A fitted model's guesses for possibly hypothetical materials

Sr3SnSe4 (space group Pmm2)
functional: ML-r2SCAN+rVV10
mh*: 0.274 m_0

Sc4Pt2Zn3 (space group P-3m1)
functional: ML-r2SCAN
predicted VBM–CBM gap: 0.00 eV

Cs4Ce2Sb2Br5Cl13 (space group P-3m1)
functional: ML-r2SCAN and r2SCAN+rVV10
electronic contribution to the dielectric constant: 3.27

Li6V2OF11 (space group P1)
functional: ML-r2SCAN+U
mh*: 26.6 m_0

Ca2NdAu3 (space group Cmmm)
functional: ML-r2SCAN
formation energy from the elements: -0.83 eV/atom

amorphous (Nb2O5)0.37(Ta2O5)0.227(TiO2)0.319(P2O5)0.084
functional: ML-r2SCAN
remark: a learned potential made the glass
DC dielectric constant: 20.2

SrZr0.25Hf0.75O3/K0.5Ag0.5TaO3 on SrZrO3(001)
functional: an ML model of a dielectric-dependent hybrid + spin-orbit coupling
remark: this method failed a lab check
conduction band lineup (K0.5Ag0.5TaO3 measured from SrZr0.25Hf0.75O3): -2.07 eV

TiTa6Nb (space group Amm2)
functional: ML-r2SCAN
unscreened plasma frequency: 6.23 eV

(0001)-oriented Ti6Al2O surface (space group P-3m1)
functional: ML-r2SCAN
surface energy per unit area: 1.95 J/m²

CuGa2 contact to InP(110)
functional: ML-r2SCAN
interfacial energy σ: 0.62 J/m²

Au2GeO4Sb2 (space group Pnma)
functional: ML-HSE06
electronic contribution to the dielectric constant: 6.20

Ga12SbAs4P7 (space group Cm)
functional: ML-r2SCAN+rVV10
predicted VBM–CBM gap: 1.19 eV